At the ML-DFT-HSE06 level, orthorhombic Hf2O3Te (Pcca) shows a predicted band gap of 1.80 eV.
At the ML-DFT-HSE06 level, cubic In26AlP27 (indium aluminum phosphide) (F-43m) shows a predicted band gap of 1.59 eV.
According to ML-DFT-HSE06, triclinic CaNbO4 (calcium niobium oxide) (P-1) has a predicted band gap of 4.81 eV.
At the ML-DFT-HSE06 level, monoclinic Li2PbThO4 (lithium lead thorium oxide) (P2/m) shows a predicted band gap of 3.26 eV.
According to ML-DFT-HSE06, triclinic Bi4Nb10TcTeO36 (P-1) has a predicted band gap of 2.58 eV.
At the ML model of an optimally tuned hybrid level, K2LiTa3O9 (Pbam) shows a predicted band gap of 4.51 eV.
At the ML-DFT-HSE06 level, trigonal NdGd3Sc12O24 (neodymium gadolinium scandium oxide) (P-3m1) (remark: 4f levels left out) shows a predicted band gap of 5.24 eV.
At the ML-DFT-HSE06 level, AlSi (C2) shows a predicted band gap of 0.04 eV.